Machine-learning estimates, not calculations

## P63/mmc MnAs(10-11) on P63/mmc Cr2AlC(0001)
ML-predicted r2SCAN+rVV10 results
work of separation: 3.64 J/m²

## CdSnP2(110) on top of GaAs(110)
ML-predicted r2SCAN+rVV10 results
work of separation: 1.66 J/m²

## WN(0001) on top of TiIr3(111)
ML-predicted r2SCAN+rVV10 results
work of separation: 7.57 J/m²

## Fm-3m PbTe(100) on Fm-3m NaBr(100)
ML-predicted r2SCAN+rVV10 results
work of separation: 0.24 J/m²

## RbBr(100) on top of SrNiF6(10-10)
ML-predicted r2SCAN+rVV10 results
work of separation: 0.43 J/m²

## TaNi2(001) on top of Ti2GaC(0001)
ML-predicted r2SCAN+rVV10 results
work of separation: 4.94 J/m²

## Co2Si(101) on top of BaPd(010)
ML-predicted r2SCAN+rVV10 results
work of separation: 1.96 J/m²

## YCu5(10-10) on top of Ag(111)
ML-predicted r2SCAN+rVV10 results
work of separation: 2.39 J/m²

## FePt(101) on top of Ba2ZnN2(110)
ML-predicted r2SCAN+rVV10 results
remark: this method failed a lab check: work of separation
work of separation: 1.84 J/m²

## P6/mmm ZrB2(10-11) on P-6m2 WC(10-11)
ML-predicted r2SCAN+rVV10 results
work of separation: 3.86 J/m²

## C2/m Pt3Si(11-1) on Pnma SrZnO2(100)
ML-predicted r2SCAN+rVV10 results
remark: this method failed a lab check: work of separation
work of separation: 1.37 J/m²

## Pnma NiSi(001) on R-3m RbLaO2(10-14)
ML-predicted r2SCAN+rVV10 results
remark: this method failed a lab check: work of separation
work of separation: 1.3 J/m²

## ZrC(100) on top of SnO2(110)
ML-predicted r2SCAN+rVV10 results
remark: this method failed a lab check: work of separation
work of separation: 1.46 J/m²

## P63/mmc NiSb(10-11) on Fm-3m PbTe(110)
ML-predicted r2SCAN+rVV10 results
remark: this method failed a lab check: work of separation
work of separation: 1.18 J/m²

## Zr3Te(110) on top of InGaP2(112) [zincblende (110)]
ML-predicted r2SCAN+rVV10 results
remark: this method failed a lab check: work of separation
work of separation: 3.53 J/m²

## P6/mmm AlB2(0001) on I-42m NiSi3P4(102)
ML-predicted r2SCAN+rVV10 results
remark: this method failed a lab check: work of separation
work of separation: 1.45 J/m²

## Nb(100) on top of AuSn4(010)
ML-predicted r2SCAN+rVV10 results
work of separation: 3.06 J/m²

## SrTl(110) on top of Pa(110)
ML-predicted r2SCAN+rVV10 results
work of separation: 1.81 J/m²

## LaH2(110) on top of Li3NbO4(110)
ML-predicted r2SCAN+rVV10 results
remark: this method failed a lab check: work of separation
work of separation: 1.12 J/m²

## AgAlSe2(101) on top of ScPdSb(110)
ML-predicted r2SCAN+rVV10 results
work of separation: 1.35 J/m²

## YSi(010) on top of W2C(101)
ML-predicted r2SCAN+rVV10 results
work of separation: 2.65 J/m²

## Rb2O(100) on top of Li3Sb(100)
ML-predicted r2SCAN+rVV10 results
work of separation: 1.34 J/m²

## I4/mmm In(001) on Pmn21 AgCd2GaS4(010)
ML-predicted r2SCAN+rVV10 results
remark: this method failed a lab check: work of separation
work of separation: 0.61 J/m²

## Pm-3m MgAg(100) on Pm-3m TmIn3(100)
ML-predicted r2SCAN+rVV10 results
work of separation: 2.08 J/m²

## ZrIr3(111) on top of CrSBr(001)
ML-predicted r2SCAN+rVV10 results
remark: this method failed a lab check: work of separation
work of separation: 0.58 J/m²

## Pt2Te3(0001) on top of Rb2PbCl6(111)
ML-predicted r2SCAN+rVV10 results
remark: this method failed a lab check: work of separation
work of separation: 0.27 J/m²

## SiO2(001) [P4_12_12] on top of ZrGeO4(001)
ML-predicted r2SCAN+rVV10 results
work of separation: 2.73 J/m²

## HfIr3(111) on top of Ti(10-11)
ML-predicted r2SCAN+rVV10 results
work of separation: 5.51 J/m²

## FeB(110) on top of Ge3N4(10-10)
ML-predicted r2SCAN+rVV10 results
remark: this method failed a lab check: work of separation
work of separation: 2.64 J/m²

## FePt(001) on top of LaInO3(110)
ML-predicted r2SCAN+rVV10 results
remark: this method failed a lab check: work of separation
work of separation: 1.99 J/m²

## Au(110) on top of Nd2O2Se(0001)
ML-predicted r2SCAN+rVV10 results
remark: this method failed a lab check: work of separation
work of separation: 1.02 J/m²

## AlAs(110) on top of BeF2(10-11)
ML-predicted r2SCAN+rVV10 results
work of separation: 0.53 J/m²